At the ML-r²SCAN+rVV10 level, Br6 Ca2 Cl9 Cs7 Sr2 in I4/mmm, no. 139 shows a mean electron effective mass of 0.46 electron masses.
At the ML-r²SCAN level, Cs2 O12 Pd1 U3 in R-3m, no. 166 shows a mean electron effective mass of 6.8 electron masses.